Rough figures, taken from calculations and perturbed at random.

Property: energy relative to the main interface site (in place of Ga, in the second atomic layer of In0.5Ga0.5P); system: zinc incorporated on aluminum, gallium or indium sites at the interface between In₀.₅Al₀.₅P and the In₀.₅Ga₀.₅P(001) substrate (1.55×10¹⁴ atoms/cm²); approximate r²SCAN value: about 0.02 eV.
[approximate PBE0] The metastable transition level above valence band (+1/0) for B-site C (CB) in cubic BN is about 5.5 eV.
What does approximate r2SCAN+rVV10 give for the work of separation of Pm-3m YZn(100) on P-3m1 Pd3P2S8(0001) (remark: this method failed a lab check: work of separation)? about 2.1 J/m².
Within approximate r²SCAN, the lowest energy found relative to the nearest pair (charge +1, 4.56 Å apart) for a Na–Si defect pair (NaZn–SiZn) in wurtzite ZnO comes to about 0.6 eV.
At the approximate r2SCAN+rVV10 with HSE06 band edges level, the conduction offset (film less substrate) for a cubic zinc sulfide (110)/rhombohedral GST124 (0001) heterostructure is 1.55 eV.
Within approximate HSE06, the segregation energy (from the interior of GaAs) for Bi incorporated on the As sublattice at the Al₀.₅Ga₀.₅As-on-GaAs(001) interface (1.56×10¹⁴ atoms/cm²) comes to 0.0 eV.
Modelling Ga interstitial migration in garnet Y₃Al₅O₁₂ (singly positive) with approximate HSE06, one finds that the migration barrier (in all three dimensions) is 0.38 eV.
[approximate HSE06 + spin-orbit coupling] The shift of the electron barrier for Sn_Ge at the a-Ti₀.₆₂(Si,Ge)0.38/Si₀.₅Ge₀.₅ interface (layer 1, site 3, neighbors: 3 Ti + 1 Ge + 2 Si, sample 3) is 0.12 eV.
